crystal  method  remark  n-type SBH [eV]
Fm-3m Au(111) on P-4m2 InGaSb2(001) [zincblende (100)]  ML-r²SCAN+rVV10 with HSE06 band edges  this method failed a lab check  0.12
CrB(010) (Cmcm) contact on Bi2Te2S(0001) (R-3m)  ML-r²SCAN+rVV10 with HSE06 band edges  this method failed a lab check  -0.69
Ru2B3(10-12) (P6_3/mmc) contact on CdS(10-10) (P6_3mc), lattice match 2  ML-r²SCAN+rVV10 with HSE06 band edges  this method failed a lab check  0.38
W(110) (Im-3m) contact on ZnSb2O6(100) (P4_2/mnm)  ML-r²SCAN+rVV10 with HSE06 band edges  this method failed a lab check  -0.55
Pnma Pd3B(010) on I-42d ZnSnAs2(110)  ML-r²SCAN+rVV10 with HSE06 band edges  this method failed a lab check  0.28
Au(100) (Fm-3m) contact on InS(010) (Pnnm), lattice match 2  ML-r²SCAN+rVV10 with HSE06 band edges  this method failed a lab check  1.04
NbN(100) (Fm-3m) contact on Al5C3N(0001) (P6_3/mmc)  ML-r²SCAN+rVV10 with HSE06 band edges  this method failed a lab check  0.47
Pt2B(0001) (P6_3/mmc) contact on HfO2(11-1) (P2_1/c)  ML-r²SCAN+rVV10 with HSE06 band edges  this method failed a lab check  2.34
Mo2N(001) (I4_1/amd) contact on ZrCl2(0001) (R3m)  ML-r²SCAN+rVV10 with HSE06 band edges  this method failed a lab check  0.52
MoSi2(001) (I4/mmm) contact on Ag2SO4(111) (Fddd), lattice match 4  ML-r²SCAN+rVV10 with HSE06 band edges  this method failed a lab check  0.74
Au(111) (Fm-3m) contact on SiSe2(100) (Ibam)  ML-r²SCAN+rVV10 with HSE06 band edges  this method failed a lab check  0.75
Cmcm ScGe2(010) on P-31m Li2ZrF6(10-11), fit 2  ML-r²SCAN+rVV10 with HSE06 band edges  this method failed a lab check  0.86
TiC(100) (Fm-3m) contact on K2S3(100) (Cmc2_1)  ML-r²SCAN+rVV10 with HSE06 band edges  this method failed a lab check  1.36
TaS2(0001) (P6_3/mmc) contact on Li3TaO4(001) (C2/c)  ML-r²SCAN+rVV10 with HSE06 band edges  this method failed a lab check  4.48
RuO2(110) (P4_2/mnm) contact on Ba2BiSbO6(10-14) (R-3), lattice match 2  ML-r²SCAN+rVV10 with HSE06 band edges  this method failed a lab check  1.67
Sb(0001) (R-3m) contact on ZnSnSb2(100) (I-42d)  ML-r²SCAN+rVV10 with HSE06 band edges  this method failed a lab check  0.28
P63/mmc Zr(10-10) on P-31m Li2ZrF6(10-11)  ML-r²SCAN+rVV10 with HSE06 band edges  this method failed a lab check  1.06
Fm-3m Pd(100) on Pnnm RuAs2(010)  ML-r²SCAN+rVV10 with HSE06 band edges  this method failed a lab check  0.06
TiW(110) (Fd-3m) [bcc (110)] contact on ZnSb2O6(100) (P4_2/mnm)  ML-r²SCAN+rVV10 with HSE06 band edges  this method failed a lab check  -0.63
MoSi2(001) (I4/mmm) contact on ZnAl2O4(111) (Fd-3m)  ML-r²SCAN+rVV10 with HSE06 band edges  this method failed a lab check  2.22
Pm-3m ScPd3(100) on Fm-3m SnF2(111), fit 3  ML-r²SCAN+rVV10 with HSE06 band edges  this method failed a lab check  1.63
YB4(001) (P4/mbm) contact on Ba2PCl(10-14) (R-3m)  ML-r²SCAN+rVV10 with HSE06 band edges  this method failed a lab check  0.68
TbHg(100) (Pm-3m) contact on KZnF3(100) (Pm-3m)  ML-r²SCAN+rVV10 with HSE06 band edges  this method failed a lab check; 4f levels left out  0.67
Y2BiO2(103) (I4/mmm) contact on Gd2O3(110) (Ia-3)  ML-r²SCAN+rVV10 with HSE06 band edges  this method failed a lab check; 4f levels left out  1.72
PtSn2(110) (Fm-3m) contact on AgIn5Se8(001) (P-42m)  ML-r²SCAN+rVV10 with HSE06 band edges  this method failed a lab check  -0.04
Ta(110) (Im-3m) contact on As2Te3(001) (C2/m)  ML-r²SCAN+rVV10 with HSE06 band edges  this method failed a lab check  0.10
Hf(0001) (P6_3/mmc) contact on MgBe2N2(10-11) (P-3m1)  ML-r²SCAN+rVV10 with HSE06 band edges  this method failed a lab check  2.82
Nb3Sn(110) (Pm-3n) contact on GdScO3(110) (Pnma)  ML-r²SCAN+rVV10 with HSE06 band edges  this method failed a lab check; 4f levels left out  2.19
I4/mmm In(101) on I-42m Zr3GeO8(101)  ML-r²SCAN+rVV10 with HSE06 band edges  this method failed a lab check  1.73
Cu(100) (Fm-3m) contact on CaAgAs(10-10) (P-62m)  ML-r²SCAN+rVV10 with HSE06 band edges  this method failed a lab check  0.07
Nb(111) (Im-3m) contact on BaSnO3(100) (Pm-3m)  ML-r²SCAN+rVV10 with HSE06 band edges  this method failed a lab check  -0.67
Sn(110) (I4_1/amd) contact on PbS(100) (Fm-3m)  ML-r²SCAN+rVV10 with HSE06 band edges  this method failed a lab check  0.02